# A fitted model's guesses (not calculations)

crystal, space group, case, functional, remark, result
PbSeO3, R3m, "(0001) surface, from the bulk band edges", ML-HSE, -, ionization energy 5.95 eV
CuZn3C2, P3m1, -, ML-r²SCAN, -, formation energy 0.08 eV/atom
IrZn/amorphous silica interface, -, -, ML-r²SCAN, a learned potential made the glass, unrelaxed work of separation 0.43 J/m²
Ti2Al3, Fdd2, (3 3 1) facet, ML-r²SCAN, -, surface energy 1.88 J/m2
Zr3TaPRh, P4/mmm, -, ML-r²SCAN, -, shear modulus 62 GPa
TiB on AlGaN2(0001), -, -, ML-r2SCAN with HSE06 band edges, this method failed a lab check, electron barrier 1.14 eV
VSi5B2, Immm, -, ML-r²SCAN, -, formation energy -0.01 eV/atom
LaMg5Ge2, Immm, -, ML-r²SCAN, -, predicted band gap 0.00 eV